Estimates, from a fitted model

Columns: ML-estimated formation enthalpy [eV/atom]; ML-estimated volume modulus [GPa]; ML-estimated Debye temperature [K]; ML-estimated average volume per atom [Å³]
Mg0.86Be0.14O -3.1, 165, 920, 9.06
Ga<sub>0.75</sub>B<sub>2.25</sub>N<sub>1.95</sub> -0.9, 109, 680, 10.33
CrO<sub>8</sub> -0.53, 11.6, 240, 14.68
IrLaO<sub>3</sub> -2.3, 184, 350, 12.59
Ba<sub>8</sub>O<sub>7</sub> -2.8, 70, 270, 22.0
CuH<sub>8</sub>SO<sub>8</sub> -1.2, 31.3, 400, 8.77
Al<sub>2</sub>Se<sub>3</sub>O<sub>12</sub> -1.5, 47.8, 440, 12.79
CN<sub>2</sub> 0.44, 86, 750, 8.61
orthorhombic FeHoS<sub>3</sub> (Pnma, No. 62) -1.4, 82, 310, 19.02
La<sub>3</sub>Se<sub>2</sub>NO -2.6, 68, 250, 23.4
SrHgSe2 -1.2, 39.6, 180, 28.4
Ba<sub>2</sub>OCl<sub>2</sub> -2.9, 37.4, 200, 27.8
AgAsO -0.54, 57, 200, 17.21
Al<sub>4</sub>La -0.39, 74, 400, 21.1
TeO -0.8, 33.5, 220, 18.92
MnAlSe₂F₁₃ -2.4, 20.6, 250, 14.70
MgHF<sub>2</sub> -2.9, 55, 580, 9.81
hexagonal DyS<sub>2</sub> (P6<sub>3</sub>/mmc, No. 194) -2.0, 87, 310, 19.88
Tb3Co12B3PtC2 -0.39, 188, 410, 11.83
In1.7B0.3O3 -2.0, 169, 420, 12.24
Pd<sub>4</sub>Mn -0.24, 162, 280, 14.91
PRh<sub>3</sub> -0.55, 238, 340, 13.32
W<sub>2</sub>InDyO<sub>9</sub> -2.5, 114, 330, 13.19
rhombohedral Li<sub>0.108</sub>Cs<sub>0.012</sub>CoO<sub>2</sub> (R-3m, No. 166) -1.1, 86, 410, 10.77
SeS2 0.00, 10.8, 160, 25.9
LiCsSe -1.4, 20.8, 190, 29.4
V<sub>2</sub>W<sub>2</sub>O<sub>11</sub> -2.2, 53, 350, 13.85
ordered K<sub>1.5</sub>Li<sub>0.5</sub>O -1.5, 34.9, 320, 18.54
GdYbS<sub>3</sub> -2.3, 79, 260, 22.3
LiSb -0.44, 28.8, 220, 22.5
TbIO -3.0, 40.7, 200, 24.0
Ni<sub>0.99</sub>Co<sub>0.01</sub>O<sub>1.33</sub> -1.1, 172, 530, 9.57